Estimated by a model fitted to DFT

crystal & method & remark & result \\
\hline
Imma BaAg₂(011)/P6₃/mmc Sm(0001) & ML-predicted r2SCAN+rVV10 & - & work of interfacial separation 1.4 J/m2 \\
R-3m PdCoO₂(0001)/R-3m B(10-11) & ML-predicted r2SCAN+rVV10 & this method failed a lab check: work of separation & work of interfacial separation 5.1 J/m2 \\
Fm-3m Co₂MnGe(110)/P6₃/mmc Ti(0001) & ML-predicted r2SCAN+rVV10 & - & work of interfacial separation 4.9 J/m2 \\
Fm-3m Ac(111)/P6₁ In₂Se₃(10-10) & ML-predicted r2SCAN+rVV10 & this method failed a lab check: work of separation & work of interfacial separation 2 J/m2 \\
P-6m2 WN(0001) on I-42d CuBSe2(110) & ML-predicted r2SCAN+rVV10 & this method failed a lab check: work of separation & work of interfacial separation 3 J/m2 \\
Os(0001)/fluorite-structured NiSi₂(111) interface & ML-predicted r2SCAN+rVV10 & this method has passed no lab check, and failed one on pairs that react & work of separation (WoS) 4.2 J/m2 \\
F-43m InAs(100) on I-4 Cu2ZnGeTe4(001) & ML-predicted r2SCAN+rVV10 & - & work of interfacial separation 1.1 J/m2 \\
P6₃/mmc La(0001)/P-6m2 MoP(10-11) & ML-predicted r2SCAN+rVV10 & - & work of interfacial separation 3.1 J/m2 \\